Approximate values from a learned model (not simulated directly):

Crystal & Symmetry & Functional & Remark & Result \\
\hline
La$_{2}$O$_{8}$PbTe & P-1 & ML-HSE06 & - & optical permittivity ε$_{opt}$ 4.07 \\
amorphous Cu$_{0.67}$B$_{0.15}$Zr$_{0.11}$C$_{0.07}$ & - & ML-r2SCAN & a learned potential made the glass & density (d) 7.80 g cm⁻³ \\